Compound & Space group & Theory & Predicted band gap with spin-orbit coupling [eV] \\
\hline
AlCo$_{10}$Ge$_{2}$Rh$_{6}$ & R3m & ML-DFT-r2SCAN & 0.0 \\
monoclinic Tl3Ba2US6 & C2/m, #12 & ML-r2SCAN+rVV10 & 1.2 \\
Cu$_{2}$AuSn$_{2}$Sb$_{2}$ & P1 & ML-DFT-r2SCAN & 0.0 \\
Cd$_{2}$Te$_{2}$Pt$_{2}$Se$_{5}$ & F$\bar{4}$3m & ML-GW (G₀W₀@r2SCAN) & 0.6 \\